Approximate values from a learned model for materials that may not exist (not calculations)

With ML-DFT (r2SCAN), we obtain for an yttrium dodecaboride/boron phosphide (001) stack an interfacial energy γ of 1.80 J/m².